Estimates from a network trained on simulations for possibly hypothetical materials.

ML-r2SCAN predicts that a solid solution of aluminum in tungsten at a temperature of 550 K has a free energy change per solute atom on segregation from the bulk to grain boundaries of -0.56 eV.

ML-r2SCAN predicts that Ba2Ca2As2O (space group I4/mmm) has a m_e* of 0.250 m_e.